Estimated by a model fitted to DFT

When a complex of Be replacing Hf and Ni replacing Hf (Be$_{Hf}$–Ni$_{Hf}$) in polar orthorhombic HfO$_2$ (Pca2$_1$) is calculated with estimated HSE06 hybrid DFT (remark: shallow levels aren't counted), the transition level above valence band (-4/-5) is 5.27 eV.